{"formula": "Al", "case": "single tantalum impurity atom", "xc": "ML-r2SCAN", "dissolution energy from the elemental solute [eV]": -0.74}
{"formula": "Pd", "case": "single rhodium impurity atom", "xc": "ML-r2SCAN", "dissolution energy from the elemental solute [eV]": 0.22}
{"formula": "Ta", "sg": "Im-3m, #229", "case": "single palladium impurity atom", "xc": "ML-r2SCAN", "dissolution energy from the elemental solute [eV]": -0.74}
{"formula": "Bi", "sg": "C2/m, #12", "case": "single lanthanum impurity atom", "xc": "ML-r2SCAN+rVV10", "dissolution energy from the elemental solute [eV]": -1.79}